Surrogate-model predictions

## β-Ga2O3 in C2/m, Be on Ga's site next to interstitial Fe
estimated HSE06 results
association energy for Be_Ga⁻ + Feᵢ⁺ → (Be_Ga–Feᵢ)⁰ (energy cost of separating the pair): 0.97 eV

## C-type scandium sesquioxide, N_O-Coᵢ pair
ML-estimated HSE06 results
remark: shallow levels aren't counted
transition level ε(6+/7+) measured from the VBM: 0.26 eV

## cubic boron monoarsenide, Ga_B-Kᵢ pair
estimated HSE06 results
association energy for Ga_B⁰ + Kᵢ⁺ → (Ga_B–Kᵢ)⁺ (energy cost of separating the pair): 0.17 eV

## zinc monoxide, Cl_O-Lu_Zn pair
ML-HSE06 results
association energy for neutral pair from neutral constituents (energy cost of separating the pair): -0.73 eV

## CuAu-I ordered In₀.₅Ga₀.₅As, Te_As-Zn_Ga pair, an ordered alloy
surrogate HSE06 results
association energy for neutral pair from neutral constituents (energy cost of separating the pair): 1.07 eV

## monoclinic HfO2 in P21/c, As on O's site next to P on Hf's site
surrogate HSE06 results
remark: shallow levels aren't counted
transition level ε(4+/6+) measured from the VBM: 1.35 eV

## BN in P63/mmc, Bi migration by the interstitial mechanism, hexagonal, charge +3
ML-predicted r2SCAN results
migration barrier: 0.85 eV

## 2H-moly disulfide, La_Mo-Mg_Mo pair
estimated HSE06 results
association energy for La_Mo⁰ + Mg_Mo⁰ → (La_Mo–Mg_Mo)⁰ (energy cost of separating the pair): 1.46 eV

## α-Al2O3 in R-3c, Se on O's site next to interstitial F
ML-HSE06 results
association energy for Se_O⁺ + Fᵢ⁰ → (Se_O–Fᵢ)⁺ (energy cost of separating the pair): 1.94 eV

## 3C-SiC in F-43m, As on C's site next to Pt on C's site
ML-HSE06 results
remark: shallow levels aren't counted
transition level ε(0/+) measured from the VBM: 1.48 eV

## gallium monoarsenide, B_Ga-Be_Ga pair
estimated HSE06 results
association energy for neutral pair from neutral constituents (energy cost of separating the pair): -0.07 eV

## germanium, migration of the Y_Ge–V_Ge pair, -2 charge state
ML-HSE06 results
migration barrier: 1.88 eV

## cubic diindium trioxide, Be_In-Mo_In pair
ML-estimated HSE06 results
association energy for Be_In⁻ + Mo_In²⁺ → (Be_In–Mo_In)⁺ (energy cost of separating the pair): 1.04 eV

## diamond (carbon), Sn_C-Naᵢ pair
ML-HSE06 results
association energy for neutral pair from neutral constituents (energy cost of separating the pair): 0.03 eV

## zirconium(IV) silicate in I4₁/amd, rhenium hopping between interstitial positions, zircon-type, +2 charge state
surrogate r2SCAN results
migration barrier: 1.18 eV

## hafnon (hafnium(IV) silicate), Al_Si-In_Hf pair
ML-predicted HSE06 results
association energy for neutral pair from neutral constituents (energy cost of separating the pair): 0.61 eV

## gallium monophosphide, antimony hopping between interstitial positions, -1 charge state
surrogate r2SCAN results
migration barrier: 0.79 eV

## α-tin(II) oxide in P4/nmm, Br_O-Hᵢ pair
estimated HSE06 results
association energy for EF = Ev + Eg/2 (energy cost of separating the pair): -0.14 eV

## baddeleyite (zirconium(IV) oxide), F_O-Mnᵢ pair
ML-predicted HSE06 results
association energy for F_O⁺ + Mnᵢ²⁺ → (F_O–Mnᵢ)³⁺ (energy cost of separating the pair): -0.37 eV

## alpha-quartz SiO2 in P3221, As on Si's site next to Ga on O's site
ML-estimated HSE06 results
association energy for EF = Ev + Eg/2 (energy cost of separating the pair): 3.53 eV

## indium gallium zinc oxide in P2/m, Cd_Ga-Kᵢ pair, an ordered alloy
ML-predicted HSE06 results
association energy for Cd_Ga⁰ + Kᵢ⁺ → (Cd_Ga–Kᵢ)⁺ (energy cost of separating the pair): 0.19 eV

## indium monophosphide, Hf_In-Se_P pair
surrogate HSE06 results
remark: shallow levels aren't counted
transition level ε(0/2+) measured from the VBM: 1.34 eV

## germanium(IV) oxide in P3₁21, antimony hopping between interstitial positions, α-quartz, +5 charge state
ML-estimated r2SCAN results
migration barrier: 1.35 eV

## zinc monoselenide, Y_Zn-Hᵢ pair
estimated HSE06 results
association energy for n-type limit, EF = Ec (energy cost of separating the pair): 0.82 eV

## zinc telluride, tin hopping between interstitial positions, +1 charge state
estimated r2SCAN results
migration barrier: 0.66 eV

## TaC in Fm-3m, Re migration by the vacancy mechanism, rock-salt, on C's site, paired with a vacancy of C
ML-predicted r2SCAN results
migration barrier: 4.19 eV

## hexagonal lanthanum sesquioxide, Si_La-Cᵢ pair
surrogate HSE06 results
remark: shallow levels aren't counted
transition level ε(3-/-) measured from the VBM: 4.77 eV

## ordered Hf₀.₅Zr₀.₅O₂ in Pc, Al_Zr-Na_Zr pair, an ordered alloy
surrogate HSE06 results
remark: shallow levels aren't counted
transition level ε(2-/-) measured from the VBM: 1.35 eV

## β-trisilicon tetranitride, C_N-Lu_Si pair
ML-estimated HSE06 results
association energy for C_N⁺ + Lu_Si⁻ → (C_N–Lu_Si)⁰ (energy cost of separating the pair): 0.85 eV

## 2H-WS2 in P63/mmc, interstitial Fe next to interstitial K
surrogate HSE06 results
remark: shallow levels aren't counted
transition level ε(+/2+) measured from the VBM: 0.79 eV

## disilicon dinitride oxide in Cmc2₁, F_O-Niᵢ pair
ML-predicted HSE06 results
remark: shallow levels aren't counted
transition level ε(3-/-) measured from the VBM: 6.58 eV

## aluminium nitride, As_Al-Nᵢ pair
surrogate HSE06 results
remark: shallow levels aren't counted
transition level ε(+/2+) measured from the VBM: 0.88 eV